Surrogate-model predictions

crystal; space group; system; method; result
rutile titania; -; I_O-Cl_i pair; ML-DFT-HSE06; complex binding energy ((I_O-Cl_i)⁵⁺ formed from I_O³⁺ + Cl_i⁺ + h⁺, positive if bound) 0.13 eV
2H-WSe2; P63/mmc; La on W's site next to Re on W's site; ML-estimated DFT-HSE06; complex binding energy ((La_W-Re_W)⁰ formed from La_W⁻ + Re_W⁺, positive if bound) 0.56 eV
InP (indium(III) phosphide); -; O_P-v_In pair; ML-predicted DFT-HSE06; complex binding energy ((O_P-v_In)²⁻ formed from O_P⁺ + v_In³⁻, positive if bound) 1.96 eV
molybdenite (molybdenum disulphide); P63/mmc; Si_S-Cl_i pair; estimated DFT-HSE06; complex binding energy (neutral pair from neutral constituents, positive if bound) 1.55 eV
bixbyite indium(III) oxide; -; As_O-Cu_In pair; estimated DFT-HSE06; complex binding energy ((As_O-Cu_In)⁴⁺ formed from As_O⁵⁺ + Cu_In⁻, positive if bound) 3.93 eV
AlN (aluminum nitride); -; Nb_Al-Sc_Al pair; ML-estimated DFT-HSE06; complex binding energy ((Nb_Al-Sc_Al)⁻ formed from Nb_Al⁻ + Sc_Al⁰, positive if bound) 0.49 eV
GaP (gallium(III) phosphide); -; Ba_Ga-Br_P pair; estimated DFT-HSE06; complex binding energy ((Ba_Ga-Br_P)⁻ formed from Ba_Ga⁻ + Br_P⁰, positive if bound) 0.61 eV
BN (boron nitride); F-43m; In_B-K_i pair; ML-DFT-HSE06; complex binding energy (neutral pair from neutral constituents, positive if bound) 0.15 eV
4H-silicon carbide; P63mc; W_C-Li_i pair; ML-predicted DFT-HSE06; complex binding energy ((W_C-Li_i)⁻ formed from W_C⁰ + Li_i⁻, positive if bound) 1.21 eV
cubic yttria; Ia-3; v_O-Cu_i pair; surrogate DFT-HSE06; complex binding energy (neutral pair from neutral constituents, positive if bound) 1.24 eV
quartz (silicon dioxide); P3221; As_Si-Si_i pair; surrogate DFT-HSE06; complex binding energy (Fermi energy at the valence band edge, positive if bound) -1.81 eV
beta-gallium(III) oxide; C2/m; Cu_i-Li_i pair; surrogate DFT-HSE06; complex binding energy (neutral pair from neutral constituents, positive if bound) 0.93 eV
cuprite copper(I) oxide; -; v_Cu-Be_i pair; surrogate DFT-HSE06; complex binding energy (Fermi energy at the valence band edge, positive if bound) 2.9 eV
C (carbon); Fd-3m; Mg_C-Mn_i pair; ML-estimated DFT-HSE06; complex binding energy (neutral pair from neutral constituents, positive if bound) 6.69 eV
Si (silicon); -; S_Si-Co_i pair; surrogate DFT-HSE06; complex binding energy ((S_Si-Co_i)⁺ formed from S_Si⁰ + Co_i⁺, positive if bound) 0.9 eV
HfZrO4 (HZO); Pc; Li_Zr-v_Hf pair, ordered mixed crystal; ML-DFT-HSE06; complex binding energy ((Li_Zr-v_Hf)⁷⁻ formed from Li_Zr³⁻ + v_Hf⁴⁻, positive if bound) -1.28 eV
HfO2 (hafnia); Pca21; Be_Hf-H_i pair; ML-predicted DFT-HSE06; complex binding energy (Fermi energy at mid-gap, positive if bound) 1.44 eV
GaAs (gallium(III) arsenide); -; defect pair of an interstitial N atom and an interstitial vanadium atom; ML-predicted DFT-HSE06; complex binding energy ((N_i-vanadium_i)⁺ formed from N_i⁰ + vanadium_i⁺, positive if bound) 1.38 eV
rhombohedral perovskite LAO; -; Mg_La-Sb_Al pair; ML-estimated DFT-HSE06; complex binding energy (Fermi energy at the valence band edge, positive if bound) 0.04 eV
CuAu-type InGaAs2; -; Cl_As-Si_In pair, ordered mixed crystal; ML-predicted DFT-HSE06; complex binding energy ((Cl_As-Si_In)⁺ formed from Cl_As⁰ + Si_In⁺, positive if bound) 0.23 eV
zinc-blende ZnS; F-43m; Re_Zn-Sr_Zn pair; ML-DFT-HSE06; complex binding energy ((Re_Zn-Sr_Zn)⁺ formed from Re_Zn⁺ + Sr_Zn⁰, positive if bound) 0.17 eV
rutile stannic oxide; P42/mnm; Co_i-K_i pair; ML-estimated DFT-HSE06; complex binding energy ((Co_i-K_i)⁴⁺ formed from Co_i³⁺ + K_i⁺, positive if bound) -0.89 eV
diamond-cubic Ge; Fd-3m; interstitial K next to interstitial Li; surrogate DFT-HSE06; complex binding energy (Fermi energy at the conduction band edge, positive if bound) -0.16 eV
monoclinic zirconium dioxide; -; Si_O-Ta_Zr pair; estimated DFT-HSE06; complex binding energy ((Si_O-Ta_Zr)⁷⁺ formed from Si_O⁶⁺ + Ta_Zr⁺, positive if bound) -0.79 eV